YScP₂ (R3̄m, no. 166)
functional: ML-r2SCAN
interband ε2 (0.75 eV): 1.49

CaSb (I41md)
functional: ML-r2SCAN
elastic constant (C12): 26 GPa

Cu4GeTe13P2 (Pm-3)
functional: ML-r2SCAN+rVV10
absorption of a small sphere in water (400 to 700 nm): 13.8 μm²/μm³

FeC2 (P4/mmm)
functional: ML-r2SCAN
magnon bandwidth: 248 meV

MgCuSnCl₃F₃ (P312, no. 149)
functional: ML-r2SCAN
largest longitudinal e: 0.35 C/m²

BaIn (Pnma, no. 62), neutral Ba vacancy, Ba-rich
functional: ML-r2SCAN
unrelaxed formation energy: 2.24 eV

KLi2Bi3O6 (P21)
functional: ML-r2SCAN
highest polar longitudinal frequency: 700 cm-1

Ba₃CaZn₂Pd₂ (C222₁, no. 20)
functional: ML-r2SCAN
plasmonic quality −ε1/ε2 at 633 nm: 0.67